| crystal | method | remark | unrelaxed work of separation [J/m^2] |
|---|---|---|---|
| Y3In on amorphous HfSiO4 | ML-DFT (r2SCAN) | a learned potential made the glass | 2.8 |